Formula, Theory, Remark, Formation energy [eV atom⁻¹]
"Co–Fe–Si–P glass (37 at.% Co, 14 at.% Fe, 25 at.% Si and 24 at.% P)", ML-r2SCAN meta-GGA, a learned potential made the glass, -0.23
"Ti–B–C glass (19 at.% Ti, 73 at.% B and 8 at.% C)", ML-r2SCAN meta-GGA, a learned potential made the glass, -0.31
indium hafnium oxide glass (Hf/(In+Hf) = 0.19), ML-r²SCAN+rVV10, a learned potential made the glass, -2.20
"Fe–Mo–Co glass (77 at.% Fe, 12 at.% Mo and 11 at.% Co)", ML-r2SCAN meta-GGA, a learned potential made the glass, 0.19
"Ta–Mo–W glass (41 at.% Ta, 36 at.% Mo and 23 at.% W)", ML-r2SCAN meta-GGA, a learned potential made the glass, 0.25
"Ge–As–Se glass (53 at.% Ge, 16 at.% As and 31 at.% Se)", ML-r²SCAN+rVV10, a learned potential made the glass, 0.00
"LaSiON glass (27.3 at.% La, 11.1 at.% Si, 58.5 at.% O and 3.1 at.% N)", ML-r²SCAN+rVV10, a learned potential made the glass, -3.47
amorphous Si13Te40Se39S8, ML-r²SCAN+rVV10, a learned potential made the glass, -0.10
amorphous Ta54Zn46 oxide, ML-r²SCAN+rVV10, a learned potential made the glass, -2.57
"TeZnON glass (24.5 at.% Te, 17 at.% Zn, 43.3 at.% O and 15.2 at.% N)", ML-r²SCAN+rVV10, a learned potential made the glass, -1.03
"ZnH glass (atomic ratio Zn:H = 80:20, mass density 1.868 g cm⁻³)", ML-r²SCAN+rVV10, a learned potential made the glass, 0.10
"Ag–Te–S glass (5 at.% Ag, 66 at.% Te and 29 at.% S)", ML-r²SCAN+rVV10, a learned potential made the glass, 0.11